1. Sn4Zn3Ti3Sc7 (Pmmm, no. 47): ML-r²SCAN estimated Eg 0.00 eV